Surrogate-model predictions

ML-predicted r²SCAN+rVV10 run on Ag(111) bonded to SrVO3(110) (remark: this method has passed no lab check, and failed one on pairs that react) finished: interfacial cleavage energy = 0.78 J/m2
ML-predicted r²SCAN+rVV10 run on Ti(0001) on V2C(111) (ζ-Fe2N structure) (remark: this method has passed no lab check, and failed one on pairs that react) finished: interfacial cleavage energy = 4.57 J/m2
ML-predicted r²SCAN+rVV10 run on LiTl(111)/BaF2(111) interface (remark: this method failed a lab check: work of separation) finished: work of separation (WoS) = 0.7 J/m2
ML-predicted r²SCAN+rVV10 run on monoclinic MoO2(10-1)/ZnSnF6(01-12) interface (remark: this method failed a lab check: work of separation) finished: work of separation (WoS) = 1.31 J/m2